Predictions of a model fitted to DFT for real and hypothetical materials (not first-principles results):

* TlPaWO₆ (#10): ML-DFT-r2SCAN heat capacity per unit mass at constant volume and 298 K 0.250 J/(g K)